A fitted model's guesses.

Calculations on ordered AlAs$_{0.5}$P$_{0.5}$ (space group R3) with ML-r2SCAN+rVV10 yield a hole eff. mass of 0.64 mₑ.

Calculations on the RbDyS$_2$(0001) [R-3m]/GeSb$_2$Te$_4$(0001) [R-3m] heterojunction with ML-r2SCAN+rVV10 with HSE06 band edges (remark: 4f levels left out) yield an E$_v$(RbDyS$_2$) - E$_v$(GeSb$_2$Te$_4$) of 0.18 eV.

Calculations on Al$_2$Se$_6$Zn$_3$(20-1) (space group C2) with ML-r2SCAN+rVV10 yield a valence band maximum below the vacuum level of 6.02 eV.

With ML-r2SCAN with HSE06's shift, we obtain for a-In$_{19}$Ga$_8$Te$_{12}$Se$_{61}$ (at.%) (remark: a learned potential made the glass; this method failed a lab check) a predicted optical band gap E$_g$ from the Tauc plot of 1.13 eV.